Machine-learning estimates, not calculations

## rock-salt NiO(100) with an orthorhombic Rh2S3(100) overlayer
surrogate r²SCAN+rVV10 results
W_sep: 0.98 J m-2

## tetragonal AlInAs2(112) [zincblende (110)] with a fcc Al(100) overlayer
surrogate r²SCAN+rVV10 results
remark: this method failed a lab check: work of separation
W_sep: 1.08 J m-2

## rhombohedral MgB9N(0001) with an orthorhombic PbBr2(001) overlayer
surrogate r²SCAN+rVV10 results
W_sep: 0.63 J m-2

## zinc-blende AlSb(110) with a rhombohedral Ni3Se2(10-11) overlayer
surrogate r²SCAN+rVV10 results
remark: this method failed a lab check: work of separation
W_sep: 0.86 J m-2

## rhombohedral BiFeO3(11-20) with a perovskite LaRhO3(001) overlayer
surrogate r²SCAN+rVV10 results
W_sep: 3.08 J m-2

## P-6m2 NbN(10-10) on P63/mcm Ti5Si3(10-10)
surrogate r²SCAN+rVV10 results
W_sep: 4.13 J m-2

## F-43m AlAs(100) on Fm-3m MgO(100)
surrogate r²SCAN+rVV10 results
W_sep: 0.94 J m-2

## cubic LaRu2(100) with a cubic CoSi2(111) overlayer
surrogate r²SCAN+rVV10 results
W_sep: 3.75 J m-2